About these data: all values are estimated by a machine-learned model of the named method and are neither calculated nor measured. Some random noise has been added.

For the Cr(110)/LiTaO3(10-10) boundary decorated with a sheet density of 2.8e14 zirconium atoms per cm² (remark: not checked against measurements), the estimated r²SCAN relaxed separation work (lower of the values for leaving the impurity on the film or on the substrate) is 1.64 J/m².
Using estimated r²SCAN, we find that the work of separation after relaxation for the interface between W(110) and C-terminated W2C(110) containing 10.7 atoms of magnesium per square nanometre (remark: not checked against measurements) is 2.40 J/m².
Note that the estimated r2SCAN+rVV10 relaxed interfacial work of separation for an overlayer of Au(111) on Ni2Si(210) with 5.6e14 atoms/cm² of fluorine at the buried interface (remark: this method has passed no lab check, and failed one on pairs that react) is 1.0 J/m².
Our estimated r2SCAN+rVV10 estimate of the relaxed interfacial work of separation for a film of Cu(001) on W5Si3(101) with oxygen at a coverage of 3/4 ML at the interface (remark: this method has passed no lab check, and failed one on pairs that react) is about 1.38 J/m².
With the estimated r2SCAN+rVV10 functional, the work of separation for the Pd(111)/WO3(010) boundary decorated with 9.0 zirconium atoms per square nanometre (remark: this method failed a lab check: a work of adhesion's change between two substrates) works out to 3.2 J/m².
We report the estimated r²SCAN relaxed separation work (lower of the values for leaving the impurity on the film or on the substrate) for the Ag(111)/Ta-terminated TaB2(0001) interface after the addition of an amount of titanium equivalent to 0.50 ML (remark: not checked against measurements) as 3.0 J/m².
The estimated r2SCAN+rVV10 number for the relaxed interfacial work of separation of an overlayer of In(101) on N-terminated tungsten carbide-structured TaN(0001) with 10.5 atoms of chlorine per square nanometre at the buried interface (remark: this method has passed no lab check, and failed one on pairs that react) is 0.45 J/m².
We report the estimated r²SCAN separation energy per unit area (after relaxation, impurity kept on the side that minimizes the energy) for RuAl(110) deposited over 0.30 ML of hydrogen on Hf-terminated SrHfO3(101) (remark: not checked against measurements) as 1.0 J/m².
If you need the relaxed separation work for the Ni(001)-on-corundum-structured Al2O3(11-20) interface carrying 0.58 ML of fluorine (remark: this method failed a lab check: a work of adhesion's change between two substrates), estimated r2SCAN+rVV10 gives 2.38 J/m².
This section concerns Tl(0001) on BaWO4(001) with 1.08 ML of chlorine between them (remark: this method failed a lab check: a work of adhesion's change between two substrates), whose work of adhesion (energy per area to part the interface into relaxed surfaces, leaving the impurity where the energy is lower) in estimated r2SCAN+rVV10 is about 0.24 J/m².
What does estimated r²SCAN give for the relaxed work of separation (impurity left on the energetically preferred surface) of La(111)/PdSi(011) with a sheet density of 6.0e14 silicon atoms per cm² between film and substrate (remark: not checked against measurements)? 1.75 J/m².
What does estimated r2SCAN+rVV10 give for the relaxed interfacial work of separation of the W(110)/CaO(110) junction incorporating a sheet density of 3.1e14 titanium atoms per cm² (remark: this method failed a lab check: a work of adhesion's change between two substrates)? 3.0 J/m².
In estimated r2SCAN+rVV10, the impurity-modified work of separation associated with Sn(100) bonded to ReB2(11-20) with an amount of sulfur equivalent to 1.17 ML in between (remark: this method has passed no lab check, and failed one on pairs that react) is 0.4 J/m².
With estimated r²SCAN, the separation energy per unit area (after relaxation, impurity kept on the side that minimizes the energy) for Cu(111) in contact with Mo2N(001) across an interface containing oxygen at 2.8 atoms per nm² (remark: not checked against measurements) is 1.6 J/m².
For a film of Mg(0001) on NbC(001) with an amount of boron equivalent to 0.58 ML at the interface (remark: not checked against measurements), the estimated r²SCAN interfacial work of separation (both surfaces relaxed, impurity retained by the one that binds it more strongly) is 1.78 J/m².
For YSi(010) coated with Sr(001), with 1.3e15 silicon atoms per square centimetre at the boundary (remark: this method has passed no lab check, and failed one on pairs that react), the relaxed work of separation (cost per unit area of detaching the film, with the impurity on the more favourable face) at the estimated r2SCAN+rVV10 level of theory is about 1.40 J/m².
